monoclinic La4MgTe7 (lanthanum magnesium telluride) (Cm) by ML-r²SCAN+rVV10 -> modulus of elasticity in shear 21.2 GPa
monoclinic NaZnIn3Bi2Ir2 (Pm) by ML-r²SCAN+rVV10 -> modulus of elasticity in shear 31.2 GPa